Within ML-r2SCAN+rVV10 with HSE06 band edges, As_i in boron arsenide (BAs) in No. 216 (in the growth that favours it most) (remark: further charges may be stable) is found to have a formation energy (E_F = E_g/2) of 7.74 eV.

Within ML-r2SCAN+rVV10, V(110) on BeAl2O4(101) (olivine structure) (remark: this method failed a lab check) is found to have an interfacial work of separation of 2.24 J m⁻².

fluorite-type NiSi2(110) on top of orthorhombic ScAlN2(100) [wurtzite (11-20)] was studied in ML-r2SCAN+rVV10 (remark: this method failed a lab check), where its interfacial work of separation equals 1.93 J m⁻².

Within ML-r2SCAN+rVV10, a SrCaTe2(21-34) slab in No. 166 (from the bulk band edges) is found to have an ionization energy of 4.68 eV.